Compound & Symmetry & Case & Theory & Remark & Result \\
\hline
AlCdSbS & R3m & substitutional Eu on the Sb site, at the allowed chemical potentials that minimize its formation energy & ML-r²SCAN+rVV10 with HSE06 band edges & further charges may be stable & defect formation energy E^f for a mid-gap Fermi level 2.52 eV \\
interface of InxGa1−xP (x = 0.75) with In0.125Ga0.875As0.8125P0.1875, pseudomorphic on In0.25Al0.75As(001) & - & - & ML-HSE06 with spin–orbit coupling & this method failed a lab check & hole barrier from the first layer into the second layer -0.44 eV \\
CaHgZn2S4 & I-42m & neutral S vacancy, S-rich & ML-r2SCAN & - & energy of formation 2.12 eV \\
ScPt2Zn & Pmmn & - & ML-r2SCAN & - & ħω_p 5.43 eV \\